Machine-learning estimates, not calculations

[estimated HSE06] bixbyite In2O3, N_O-Na_In complex: binding energy of the +1 complex = 3.39 eV
[estimated HSE06] β-Ga2O3, Zn_Ga-O_i pair: binding energy (positive if they attract) (Zn_Ga(+1) + O_i(+1) → Zn_Ga–O_i(+2)) = 0.43 eV
[surrogate HSE06] monoclinic ZrO2, Na replacing a Zr atom beside a Ge atom occupying a Zr site: binding energy (positive if they attract) (Ge_Zr(0) + Na_Zr(-1) → Ge_Zr–Na_Zr(-1)) = 0.93 eV
[surrogate HSE06] InGaZnO4 [P2/m], Sc on the Ga sublattice directly beside a single In vacancy, an ordered alloy: complex binding energy with E_F at mid-gap = 0.04 eV
[ML-HSE06] wurtzite GaN, nearest-neighbour pair of the Cu_i defect and a single Te atom replacing N: binding energy (positive if they attract) (Te_N(+1) + Cu_i(-1) → Te_N–Cu_i(0)) = 1.03 eV
[ML-HSE06] germanium, Pt in place of one Ge atom paired with a Te atom occupying a Ge site: binding energy (Fermi level at mid-gap) = 1.11 eV
[surrogate HSE06] 3C-SiC, single Sn atom replacing Si immediately neighbouring interstitial Cu: binding energy of the pair in charge state -1 = 0.1 eV
[surrogate HSE06] α-Al2O3, nearest-neighbour pair of the Lu_Al substitutional defect and one Si atom in place of a host Al atom: energy gain upon Lu_Al(0) + Si_Al(-3) → Lu_Al–Si_Al(-3) = 1.19 eV
[surrogate HSE06] diamond cubic Si [Fd-3m], Ag substituting for Si paired with Al in place of one Si atom: binding energy in the neutral charge state = 1.37 eV
[ML-predicted HSE06] wurtzite ZnO [P63mc], Zn_i defect in the first coordination shell of F on the O sublattice: complex binding energy, F_O(+1) + Zn_i(+2) → F_O–Zn_i(+3) = -1.17 eV
[ML-HSE06] 2H-MoS2 [P63/mmc], substitutional Ga on the Mo site immediately neighbouring a single Ga atom replacing Mo: stabilization energy of the pair in Ga_Mo(-1) + Ga_Mo(-1) → Ga_Mo–Ga_Mo(-2) = 0.13 eV
[surrogate HSE06] zinc-blende ZnSe [F-43m], Cd_Zn-V_Zn pair: complex binding energy, Cd_Zn(0) + v_Zn(-1) → Cd_Zn–v_Zn(-1) = 0.21 eV
[ML-HSE06] quartz-type GeO2, complex of I on the O site and Mg at a Ge site: binding energy, neutral complex from neutral partners = 5.14 eV
[ML-estimated HSE06] wurtzite AlN, Mn on Al's site next to Sc on Al's site: complex binding energy with E_F at mid-gap = 0.07 eV
[surrogate HSE06] anatase TiO2, Se_O-H_i pair: Fermi-level-dependent binding energy at the conduction band's bottom = 0.08 eV
[ML-estimated HSE06] ferroelectric orthorhombic HfO2, S-on-O substitution and the La-on-Hf substitution on neighbouring sites: binding energy at E_F = the host's own trapped hole's level = 0.39 eV
[ML-HSE06] Hf0.5Zr0.5O2 in hafnia's polar orthorhombic form, with Hf and Zr in alternate (001) planes, Al at a site normally held by Zr next to B occupying one Zr site: binding energy (positive if they attract) (Fermi level at the conduction band's bottom) = 0.11 eV
[ML-estimated HSE06] tetragonal SrTiO3, complex of a single La atom replacing Sr and substitutional Fe on the Ti site at nearest-neighbour separation: energy released by the reaction Fe_Ti(0) + La_Sr(+1) → Fe_Ti–La_Sr(+1) = 0 eV
[surrogate HSE06] β-Si3N4, lanthanum at a silicon site next to a sulfur atom occupying a nitrogen site: Fermi-level-dependent binding energy at mid-gap = 1.09 eV
[ML-estimated HSE06] h-BN [P63/mmc], K at an interstitial site directly beside an extra Co atom between lattice sites: binding energy (positive if they attract) (Fermi level at the conduction band's bottom) = 1.42 eV
[ML-predicted HSE06] A-type La2O3, nearest-neighbour pair of a single C atom replacing O and one W atom in place of a host La atom: stabilization energy of the pair in C_O(+2) + W_La(+1) → C_O–W_La(+3) = 1.88 eV
[estimated HSE06] low quartz (SiO2), Zn on Si's site next to a vacancy of O: Fermi-level-dependent binding energy at the conduction band's bottom = 0.79 eV
[ML-predicted HSE06] cassiterite (SnO2), Sc_Sn substitution paired with a F interstitial: fixed-charge binding energy (q = -2) = -0.02 eV
[surrogate HSE06] rhombohedral LaAlO3, complex of a single Cd atom replacing Al and Ba substituting for La at nearest-neighbour separation: binding energy (positive if they attract) (Ba_La(-1) + Cd_Al(-1) → Ba_La–Cd_Al(-2)) = -0.11 eV